Estimated by a model fitted to DFT

Q: What does estimated HSE06 give for Zr on Ga's site next to interstitial Co in wurtzite GaN (P63mc)?
A: The E$_{bind}$ for E$_F$ at midgap (isolated defects minus complex) is -0.33 eV.